monolayer α-In2Se3 (octahedral In down) on NiSi2(111) by ML-r2SCAN+rVV10 → unrelaxed interfacial cleavage energy 0.80 J/m2
ordered Sr₀.₈₇₅Ca₀.₁₂₅CdGe [P4/nmm] by ML-r2SCAN → bulk elastic modulus 46.0 GPa
CrNb/a-Al₂O₃ by ML-r2SCAN (remark: a learned potential made the glass; this method failed a lab check) → Φm,eff 3.85 eV
a-In₀.₄₂Ca₀.₃₈Sn₀.₁₃Ga₀.₀₇O₁.₃₈ by ML-r2SCAN+rVV10 (remark: a learned potential made the glass) → formation energy -2.24 eV per atom